{"formula": "Y-ended YB2(11−21) covered by Ir(001)", "xc": "ML-r2SCAN+rVV10", "spacing [Å]": 1.6}
{"formula": "Mg(0001) on WSi2(110) (molybdenum disilicide structure)", "xc": "ML-r2SCAN+rVV10", "spacing [Å]": 2.3}
{"formula": "SrHfO3(001) covered by Ca(111)", "xc": "ML-r2SCAN+rVV10", "spacing [Å]": 1.5}
{"formula": "Fe(110) on TaSi2(0001) (C40 structure)", "xc": "ML-r2SCAN+rVV10", "spacing [Å]": 2.0}
{"formula": "α-cristobalite-structured SiO2(111) covered by Li(110)", "xc": "ML-r2SCAN+rVV10", "spacing [Å]": 1.1}
{"formula": "MoB2(01−12) covered by Mo(110)", "xc": "ML-r2SCAN+rVV10", "spacing [Å]": 1.8}
{"formula": "Pd(001) on Sn-ended Zr2SnC(0001) (211 MAX structure)", "xc": "ML-r2SCAN+rVV10", "spacing [Å]": 2.0}
{"formula": "HfN(001) covered by TiAl(101)", "xc": "ML-r2SCAN+rVV10", "spacing [Å]": 2.3}
{"formula": "Al-ended Ti2AlN(0001) covered by Fe(110)", "xc": "ML-r2SCAN+rVV10", "spacing [Å]": 2.1}
{"formula": "rutile-structured GeO2(110) covered by Zn(0001)", "xc": "ML-r2SCAN+rVV10", "spacing [Å]": 2.3}
{"formula": "Nb(110) on RhSi(001) (FeSi structure)", "xc": "ML-r2SCAN+rVV10", "spacing [Å]": 2.0}
{"formula": "Al(001) on Nb2C(01−12) (anti-CdI2 structure)", "xc": "ML-r2SCAN+rVV10", "spacing [Å]": 1.6}
{"formula": "Re(0001) on Ta-ended Ta2AlC(0001) (211 MAX structure)", "xc": "ML-r2SCAN+rVV10", "spacing [Å]": 2.3}
{"formula": "TiSi(001) covered by Fe(110)", "xc": "ML-r2SCAN+rVV10", "spacing [Å]": 1.8}
{"formula": "CuPd(110) on Pt2Si(101) (ThH2 structure)", "xc": "ML-r2SCAN+rVV10", "spacing [Å]": 2.0}
{"formula": "MgO(110) covered by Sr(001)", "xc": "ML-r2SCAN+rVV10", "spacing [Å]": 2.1}
{"formula": "MgWO4(010) covered by Na(110)", "xc": "ML-r2SCAN+rVV10", "spacing [Å]": 1.9}
{"formula": "Re-ended ReB2(0001) covered by CuPd(110)", "xc": "ML-r2SCAN+rVV10", "spacing [Å]": 2.2}
{"formula": "Ni(001) on Ti-ended Ti3SiC2(0001) (312 MAX structure)", "xc": "ML-r2SCAN+rVV10", "spacing [Å]": 2.0}
{"formula": "ZnO(10−10) covered by CoAl(110)", "xc": "ML-r2SCAN+rVV10", "spacing [Å]": 1.8}
{"formula": "Ca-ended CaZrO3(010) covered by Al3Sc(111)", "xc": "ML-r2SCAN+rVV10", "spacing [Å]": 2.4}
{"formula": "MoN(0001) covered by Co(0001)", "xc": "ML-r2SCAN+rVV10", "spacing [Å]": 1.2}
{"formula": "α-cristobalite-structured SiO2(101) covered by Pb(111)", "xc": "ML-r2SCAN+rVV10", "spacing [Å]": 3.1}
{"formula": "PdCoO2(01−12) covered by NiAl(110)", "xc": "ML-r2SCAN+rVV10", "spacing [Å]": 1.6}
{"formula": "rutile-structured SiO2(100) covered by Ag(111)", "xc": "ML-r2SCAN+rVV10", "spacing [Å]": 2.9}
{"formula": "Sr-ended SrHfO3(010) covered by Pb(001)", "xc": "ML-r2SCAN+rVV10", "spacing [Å]": 3.0}
{"formula": "TiSi(210) covered by Pb(001)", "xc": "ML-r2SCAN+rVV10", "spacing [Å]": 2.2}
{"formula": "LaPO4(001) covered by Rh(001)", "xc": "ML-r2SCAN+rVV10", "spacing [Å]": 1.8}
{"formula": "AgMg(110) on PbWO4(101) (scheelite structure)", "xc": "ML-r2SCAN+rVV10", "spacing [Å]": 2.2}
{"formula": "VSi2(11−21) covered by K(110)", "xc": "ML-r2SCAN+rVV10", "spacing [Å]": 2.6}
{"formula": "NbSi2(0001) covered by Co(0001)", "xc": "ML-r2SCAN+rVV10", "spacing [Å]": 2.0}
{"formula": "CaO(001) covered by CoAl(110)", "xc": "ML-r2SCAN+rVV10", "spacing [Å]": 2.6}